crystal & symmetry & functional & predicted electronic band gap [eV] \\
\hline
Ca$_{2}$AlGa$_{2}$GePd & C2 & ML-DFT-r2SCAN & 0.00 \\